compound	symmetry	system	method	remark	result
WRh₅Ir₄(012) slab	P1, triclinic	-	ML-r2SCAN	-	E_vac − EF 5.10 eV
Zr₃Sc gate on a-Al₂O₃	-	-	ML-r2SCAN	a learned potential made the glass	unrelaxed work of adhesion 3.93 J/m²
Fe₄AsRhSeO₁₂	Pna2₁, orthorhombic	-	ML-r2SCAN+U+rVV10	-	estimated bandgap 1.37 eV
Ag	-	Sn at infinite dilution	ML-r2SCAN	-	heat of solution ΔH_sol from the pure element 0.04 eV
IrO2 on BP(001)	-	-	ML-r2SCAN	-	energy per unit interface area -1.99 J/m²
KSr₃Pd₃F₁₉	C2/c, monoclinic	-	ML-HSE06	-	high-frequency dielectric constant ε∞ 2.49
P4̄m2 CdZnTe₂(100) [zincblende (110)]/Fd3̄m Si(110) junction, lattice match 2	-	-	ML-r2SCAN+rVV10 with HSE06 band edges	-	valence band discontinuity ΔEv (positive if higher in CdZnTe₂) -0.50 eV
1T-PdTe₂	-	Pd_Te–Te_Pd double antisite, charge: 0	ML-r2SCAN+rVV10	-	formation energy of a close antisite pair 1.78 eV